Machine-learning estimates, not calculations

ML-HSE06 run on β-Si3N4, Zn on Si's site next to interstitial O finished: binding energy (positive if they attract) (Zn_Si(0) + O_i(+1) → Zn_Si–O_i(+1)) = 0.99 eV
ML-HSE06 run on rhombohedral perovskite LaAlO3, Ga on Al's site next to Sr on La's site finished: binding energy of the complex formed via Ga_Al(+1) + Sr_La(0) → Ga_Al–Sr_La(+1) = 0.17 eV
ML-estimated HSE06 run on ferroelectric orthorhombic HfO2, Cu_i-H_i pair finished: energy gain upon Cu_i(+2) + H_i(+1) → Cu_i–H_i(+3) = -0.25 eV
ML-HSE06 run on diamond, Sn on C's site next to interstitial O finished: binding energy of the pair in charge state -2 = 1.41 eV
ML-HSE06 run on monoclinic ZrO2 (P21/c), V_Zr-V_Zr pair finished: fixed-charge binding energy for v_Zr(0) + v_Zr(0) → v_Zr–v_Zr(0) = 1.06 eV
estimated HSE06 run on silicon, silver substitutional paired with interstitial vanadium finished: binding energy Eb for neutral defects (positive if bound) = 2.04 eV
ML-estimated HSE06 run on diamond-cubic Ge (Fd-3m), As on Ge's site next to interstitial Cu finished: binding energy (positive if they attract) (As_Ge(+1) + Cu_i(+1) + 2 e⁻ → As_Ge–Cu_i(0)) = 0.1 eV
estimated HSE06 run on zinc-blende InP (F-43m), substitutional As on the In site and the Na-on-In substitution on neighbouring sites finished: stabilization energy of the pair in As_In(+2) + Na_In(-2) → As_In–Na_In(0) = 1.33 eV
ML-HSE06 run on InGaZnO4 (P2/m), single Sc atom replacing In with the Sn_Ga substitutional defect as its nearest neighbour, an ordered alloy finished: neutral complex dissociation energy = 0.05 eV
ML-HSE06 run on rutile SnO2, C_O substitution paired with a molybdenum atom occupying a tin site finished: binding energy (positive if they attract) (between neutral defects) = 2.28 eV
ML-HSE06 run on 4H-SiC (P63mc), complex of Ga at a Si site and a Cu atom at an interstitial site finished: energy gain upon Ga_Si(-1) + Cu_i(+1) → Ga_Si–Cu_i(0) = 0.8 eV
surrogate HSE06 run on B3 AlAs, Sr on Al's site next to Te on As's site finished: binding energy of the 0 complex = 0.54 eV
estimated HSE06 run on β-Ga2O3, C on Ga's site next to Mg on Ga's site finished: binding energy of the pair in charge state +2 = 0.72 eV
ML-estimated HSE06 run on alpha-Al2O3 (R-3c), S_O-O_i complex finished: binding energy (positive if they attract) (between neutral defects) = 0.92 eV
ML-estimated HSE06 run on cubic In2O3, Se at a site normally held by O and an empty O lattice site on neighbouring sites finished: binding energy of the complex formed via Se_O(0) + v_O(+2) → Se_O–v_O(+2) = 0.61 eV
estimated HSE06 run on alpha-SnO (P4/nmm), one K atom in place of a host Sn atom paired with substitutional Al on the Sn site at nearest-neighbour distance finished: neutral-state association energy = 0.8 eV
ML-predicted HSE06 run on wurtzite AlN (P63mc), tin substituting for aluminum paired with a missing nitrogen atom finished: fixed-charge binding energy (q = -2) = 2.97 eV
ML-predicted HSE06 run on rutile GeO2 (P42/mnm), La_Ge-S_O complex finished: binding energy evaluated at the conduction band's bottom = 0.15 eV
estimated HSE06 run on wurtzite GaN, nearest-neighbour pair of the Ge_Ga substitutional defect and Nb substituting for Ga finished: E_B (neutral) = 0.08 eV
surrogate HSE06 run on h-BN (P63/mmc), interstitial Fe next to interstitial H finished: binding energy (positive if they attract) (Fermi level at mid-gap) = 1.85 eV
ML-HSE06 run on quartz (SiO2) (P3221), Cu interstitial next to interstitial F finished: defect-pair binding energy for Cu_i(+1) + F_i(0) → Cu_i–F_i(+1) = 1.93 eV
ML-estimated HSE06 run on zinc-blende CdTe (F-43m), first-neighbour pair formed by the Hf-on-Cd substitution and the Cd vacancy finished: binding energy (positive if they attract) (Fermi level at mid-gap) = 1.19 eV
estimated HSE06 run on Hf0.5Zr0.5O2 in hafnia's polar orthorhombic form, with Hf and Zr in alternate (001) planes, extra H atom between lattice sites and a single Lu atom replacing Hf on neighbouring sites finished: pair binding energy for a Fermi level at the host's own trapped hole's level = -0.01 eV
estimated HSE06 run on bulk 2H-MoS2, nearest-neighbor pair of Zr at a Mo site and Re substituting for Mo finished: Fermi-level-dependent binding energy at mid-gap = 0.82 eV
ML-estimated HSE06 run on 3C-GaP, complex of tin replacing a gallium atom and a Be_i interstitial finished: binding energy when E_F lies at mid-gap = 0 eV
ML-predicted HSE06 run on zinc-blende SiGe, nearest-neighbour pair of substitutional Fe on the Ge site and substitutional P on the Si site, an ordered alloy finished: neutral complex dissociation energy = 0.4 eV
surrogate HSE06 run on wurtzite ZnO, Ga on Zn's site next to Si on O's site finished: energy gain upon Ga_Zn(+1) + Si_O(+2) → Ga_Zn–Si_O(+3) = -0.87 eV
ML-HSE06 run on cubic Sc2O3 (Ia-3), single O vacancy with the Mg_Sc substitutional defect as its nearest neighbour finished: binding energy of the pair in charge state 0 = 0.46 eV
estimated HSE06 run on MgO (Fm-3m), complex of an In atom occupying a Mg site and substitutional Na on the Mg sublattice finished: binding energy of the -1 complex = -0.02 eV